A fitted model's guesses for real and hypothetical materials (not calculations).

Within ML-r²SCAN+U+rVV10 shifted to the HSE06 gap, Na2TlGdO4 in I-4m2 is found to have a direct absorption coefficient at 589 nm of 0.0 per μm.
Ba2AcMnWO8 in R3m, rhombohedral was studied in ML-r²SCAN+U shifted to the HSE06 gap, where its direct absorption coefficient at 589 nm equals 0.0 per μm.
SrCdV2O7 in P-1, triclinic was studied in ML-r²SCAN shifted to the HSE06 gap, where its direct absorption coefficient at 589 nm equals 0.0 per μm.
Ra2Pb(OH)6 in R-3, rhombohedral was studied in ML-r²SCAN+rVV10 shifted to the HSE06 gap, where its direct absorption coefficient at 589 nm equals 0.0 per μm.